Sn2YS3 (P-3m1) by ML-r2SCAN => density of electronic states at ε_F 0.237 per eV per atom
Ca2Pt4Ge3Cr (P-4m2) by ML-r2SCAN => density of electronic states at ε_F 0.508 per eV per atom
Ba3Mg2Zr (Cmmm) by ML-r2SCAN => density of electronic states at ε_F 0.87 per eV per atom
MgPd2In (P-31m) by ML-r2SCAN => density of electronic states at ε_F 0.360 per eV per atom
Ba3Ag4Ga4 (Cmcm) by ML-r2SCAN => density of electronic states at ε_F 0.520 per eV per atom
Ba2Ga2Fe3 (C2/m) by ML-r2SCAN => density of electronic states at ε_F 0.585 per eV per atom
TiTaCuAu (P4mm) by ML-r2SCAN => density of electronic states at ε_F 0.466 per eV per atom
Mg6Au5Sn (Immm) by ML-r2SCAN => density of electronic states at ε_F 0.278 per eV per atom
Ta42Fe7Cu2SiNi8 (P-3m1) by ML-r2SCAN => density of electronic states at ε_F 0.83 per eV per atom
CuPt2Si3 (C2/m) by ML-r2SCAN => density of electronic states at ε_F 0.283 per eV per atom
Sc5Se2 (C2/c) by ML-r2SCAN => density of electronic states at ε_F 0.86 per eV per atom
TmNiAl (P-62m) by ML-r2SCAN => density of electronic states at ε_F 0.704 per eV per atom